Estimates, from a fitted model

# ML-estimated volume per atom [Å³/atom]; ML-estimated Debye temperature θ_D [K]; ML-estimated thermal conductivity λ [W/(m K)]; ML-estimated formation enthalpy [eV/atom]
TiAlNa2O5 is 12.2, 560, 3.1, -2.89
Bi0.5Cu6H15Sn0.5S5C6 is 12.7, 262, 1.6, 0.00
Cr4Rh5 is 13.4, 429, 18, -0.13
Nb2Cu3AsS11 is 21, 263, 2.0, -0.56
Na0.53Li0.47VO3 is 13.0, 395, 2.4, -2.41
NiHoSi is 16.7, 340, 14, -0.86
La3Na6BaK3F20 is 15.6, 334, 1.2, -3.62
FeBrCl6 is 28, 158, 1.3, -0.59
V2SbClO9 is 15.5, 300, 2.3, -1.62
IBr3 is 35, 111, 0.76, -0.16
hexagonal CaP [P-62m] is 24, 409, 4.1, -1.23
Al3Rb2KF12 is 13.9, 417, 2.3, -3.69
Pt2As is 15.9, 198, 14, -0.27
NdSe2ON9H6Cd is 13.3, 242, 1.3, -0.17
LiDy5W2O14 is 12.4, 392, 1.8, -3.26
RbBaLiP2O7 is 15.0, 338, 1.2, -2.86